Surrogate-model predictions

| Compound | Method | Remark | Result |
|---|---|---|---|
| Pm-3m HfIr3(100)/R-3c LaCuO3(01-12) interface | ML-predicted r2SCAN+rVV10 | - | work of separation per unit area 6.21 J/m^2 |
| Im-3m V(110)/Pnma LaAsTe(100) interface | ML-predicted r2SCAN+rVV10 | this method failed a lab check: work of separation | work of separation per unit area 2.4 J/m^2 |
| Pm-3m ScPd3(100)/Pnma BaCl2(001) interface | ML-predicted r2SCAN+rVV10 | this method failed a lab check: work of separation | work of separation per unit area 0.86 J/m^2 |
| I-42d CdSnAs2(101) on Fm-3m PbSe(110) | ML-predicted r2SCAN+rVV10 | - | work of separation per unit area 0.62 J/m^2 |
| R-3 YI3(0001)/Fm-3m PbF2(111) interface | ML-predicted r2SCAN+rVV10 | - | work of separation per unit area 0.28 J/m^2 |
| Fm-3m PtIn2(110)/P4/mmm FePt(100) interface | ML-predicted r2SCAN+rVV10 | - | work of separation per unit area 3.22 J/m^2 |
| Fm-3m HoTe(100)/Fm-3m ScN(100) interface | ML-predicted r2SCAN+rVV10 | this method failed a lab check: work of separation | work of separation per unit area 0.96 J/m^2 |
| film of Bi(0001) on ζ-Fe2N-type W2C(111) | ML-predicted r2SCAN+rVV10 | this method has passed no lab check, and failed one on pairs that react | interface separation energy 1.92 J/m^2 |
| Fm-3m ZrN(100)/P42/mnm MgTa2O6(100) interface | ML-predicted r2SCAN+rVV10 | this method failed a lab check: work of separation | work of separation per unit area 1.29 J/m^2 |
| P4/mmm TaRu(101)/Pnma GeS(100) interface | ML-predicted r2SCAN+rVV10 | this method failed a lab check: work of separation | work of separation per unit area 2.17 J/m^2 |
| I4/mmm TaNi2(001)/Im-3m Nb(110) interface | ML-predicted r2SCAN+rVV10 | - | work of separation per unit area 4.52 J/m^2 |
| P6222 NbSi2(0001)/Im-3m Ta(110) interface | ML-predicted r2SCAN+rVV10 | - | work of separation per unit area 5.05 J/m^2 |
| P-62m Pt2Ge(10-10) on I41/a CaZnF4(112) | ML-predicted r2SCAN+rVV10 | this method failed a lab check: work of separation | work of separation per unit area 0.69 J/m^2 |
| Cu3Au(111) on ZnO(11−20) (wurtzite structure) | ML-predicted r2SCAN+rVV10 | this method failed a lab check: a work of adhesion's change between two substrates | interface separation energy 1.33 J/m^2 |
| F-43m GaN(100) on F-43m InSb(110) | ML-predicted r2SCAN+rVV10 | - | work of separation per unit area 2.29 J/m^2 |
| Pm-3n Nb3Pt(110)/Fd-3m PrMg2(110) interface | ML-predicted r2SCAN+rVV10 | - | work of separation per unit area 3.44 J/m^2 |